Surrogate-model predictions

formula & functional & remark & interfacial work of separation [J/m^2] \\
\hline
Ni(001)/rock salt-structured ScN(001) interface & ML-r2SCAN+rVV10 & this method failed its lab check & 2.25 \\
NbC(100)/AgGaS$_2$(110) & ML-r2SCAN+rVV10 & this method failed a lab check: work of separation & 0.87 \\
Hf$_2$S(0001)/TiRu(111) & ML-r2SCAN+rVV10 & - & 4.77 \\
La(111) on CaO(110) (rock salt structure) & ML-r2SCAN+rVV10 & this method failed a lab check: a work of adhesion's change between two substrates & 1.68 \\